ML estimates for possibly hypothetical materials (not calculations)

We ran ML-HSE06 on MgCo3(P2O7)2 (space group P21/c, #14) and found that its estimated band gap is 4.7 eV.

We ran ML-r2SCAN with hybrid band edges on Si covered by a-HfTiO4 (remark: a learned potential made the glass; this method failed a lab check) and found that its electron barrier is 0.5 eV.

We ran ML-r2SCAN on Y2GeO4 (space group C2/m, #12) and found that its mean lattice thermal conductivity with one isotope of each element at 300 K by the Boltzmann equation in r2SCAN is 3 W/(m K).

We ran ML-r2SCAN on the (001) surface of V2Si (space group Pnma) and found that its surface energy is 2.7 J/m².

We ran ML-HSE06 on Cs3Ca3Ag3SnF14 (space group C2/c, #15) and found that its electronic permittivity is 2.5.

When CaBiS2F (space group P4/nmm) is calculated with ML-GW (G₀W₀@r2SCAN), the estimated band gap is 1.2 eV.

When glassy Al9As28Se63 is calculated with ML-r2SCAN+D3 (remark: a learned potential made the glass), the formation energy is -0.2 eV/atom.

When the (010) surface plane of Mn2TeS (space group Cm, #8) is calculated with ML-r2SCAN+rVV10, the ionization potential is 5.5 eV.